# Neural-network predictions for possibly hypothetical materials (not calculations)

ML-r²SCAN+rVV10 gives magnesium mercury zinc sulfide (MgHgZn2S4) in I-4 (at 300 K) a lattice contribution to thermal conductivity in the isotopically pure limit of 3.17 W/m·K.
ML-DFT (r2SCAN) predicts that copper zinc aluminum selenide (CuZnAlSe3) in Cm (at 300 K) has a lattice contribution to thermal conductivity in the isotopically pure limit of 7.9 W/m·K.
ML-r²SCAN+rVV10 predicts that C4H10Bi in P21/c has a Tr(κ_L)/3 of the isotopically pure material at 300 K (BTE, r2SCAN functional) of 1.35 W/m·K.
ML-DFT (r2SCAN) gives barium magnesium tantalum nitride (BaMgTaN3) in Cmcm (at 300 K) a lattice contribution to thermal conductivity in the isotopically pure limit of 7.9 W/m·K.